Surrogate-model predictions

{"formula": "Si-I", "case": "complex of an Au atom occupying a Si site and an extra, interstitial Cl atom", "xc": "ML-HSE06", "energy lowering upon pairing, Au_Si(+1) + Cl_i(+1) → Au_Si–Cl_i(+2) [eV]": 0.67}